Values estimated by a neural network for materials that may not exist:

1. PbRuF6 [P-1]: ML-HSE06 estimated E_g 2.40 eV
2. P-3m1 PtSe2(0001) on Fm-3m SrPo(100): ML-r2SCAN+rVV10 with HSE06 band edges (remark: this method failed a lab check) n-type barrier height 1.75 eV
3. GaAs/In0.0625Ga0.9375As0.625Sb0.375 heterojunction, pseudomorphic on AlAs0.125P0.875(001): ML-HSE06+SOC (remark: this method failed a lab check) CBO (In0.0625Ga0.9375As0.625Sb0.375 − GaAs) -0.12 eV
4. Er5Ga3 on top of 4H-SiC(0001): ML-r2SCAN specific interface energy γ_i 1.25 J m-2
5. Zr2Mn4Al3Hf3 [C2/c]: ML-r2SCAN estimated E_g 0.00 eV
6. TaPd2 on top of AlGaN2(0001): ML-r2SCAN specific interface energy γ_i 1.60 J m-2
7. Y3Ti/a-Al2O3 interface, with 4.5 interfacial O atoms per nm²: ML-r2SCAN (remark: a learned potential made the glass; this method failed a lab check) gate electrode EWF 3.25 eV
8. 4H SiC(10-10)/tetragonal MgF2(100), lattice match 2: ML-r2SCAN+rVV10 with HSE06 band edges VBO (SiC − MgF2) 5.46 eV
9. thorium dioxide [Cmcm], paired O-on-Th and Th-on-O antisites, charge: 0: ML-r2SCAN site-exchange energy for two neighboring atoms 10.53 eV
10. Si20.9Ge10.8B2O66.3 glass: ML-r2SCAN (remark: a learned potential made the glass) static relative permittivity 4.28
11. ScGaN2(100) (Pmc2_1) [wurtzite (11-20)] contacted by fcc Pt(111): ML-r2SCAN+rVV10 with HSE06 band edges (remark: this method failed a lab check) n-type barrier height 2.04 eV
12. Cs4Mn6O5 [P6_3/m]: ML-r2SCAN+U estimated E_g 0.99 eV
13. CrRu6Ga5 [Immm], (011) surface: ML-r2SCAN work function Φ 4.52 eV
14. Rb3La3ZrTe8 [R-3m]: ML-r2SCAN+rVV10 m_e* 0.71 m_e
15. Fe2TiGe [Fm-3m]: ML-r2SCAN high-frequency dielectric constant ε_∞ (r2SCAN) 26.6
16. Li4Sm3Ge4 (107) surface [Immm]: ML-r2SCAN work function Φ 3.54 eV
17. La4GePSe2 [Cmcm]: ML-r2SCAN+rVV10 formation enthalpy -1.87 eV/atom
18. MgLa2PtO5 [P4/mbm], V_O defect, in the growth that favours it most: ML-r2SCAN with HSE06 band edges (remark: further charges may be stable) formation energy with the Fermi level at midgap 2.40 eV
19. ZnSTe (Te content 87.5%)/MgSeTe (Te content 25%) heterojunction, pseudomorphic on ZnTe(110): ML-HSE06+SOC (remark: this method failed a lab check) VBO (ZnS0.125Te0.875 − MgSe0.75Te0.25) 1.14 eV
20. Ca0.5Pb0.5ZrO3/BaHf0.75Sn0.25O3 heterojunction, pseudomorphic on Sr0.5Pb0.5Hf0.75Ti0.25O3(001): an ML model of a dielectric-dependent hybrid+SOC (remark: this method failed a lab check) CBO (BaHf0.75Sn0.25O3 − Ca0.5Pb0.5ZrO3) 0.39 eV
21. BaMnZn2Se2O3 [P-4]: ML-HSE06 high-frequency dielectric constant 5.22
22. Cs9Ag2C2I6Br3 (0001) surface [R-3m]: ML-r2SCAN surface energy σ 0.12 J m-2
23. Ta20.7Ba5.7Si5.4O68.2 glass: ML-r2SCAN+rVV10 (remark: a learned potential made the glass) ρ 6.47 g/cm³
24. CuZn2InSe4 [I-42m], Mg on Cu's site: ML-r2SCAN with HSE06 band edges (remark: further charges may be stable) E(+1/0) - E_VBM 1.42 eV